Approximate values from a learned model for known or invented materials:

Formula	Space group	Method	Surface energy σ [J/m²]
(011)-oriented LiCrHfS$_{4}$ surface	Imma	ML-r2SCAN	0.65
(110)-oriented TaSc$_{3}$N$_{4}$ surface	Pm-3m	ML-r2SCAN	2.07